Task: estimate the ML-r2SCAN+rVV10 with HSE06 band edges result for a scandium trialuminide (111) coating on lithium oxide (111).
Answer: φ_Bn 4.61 eV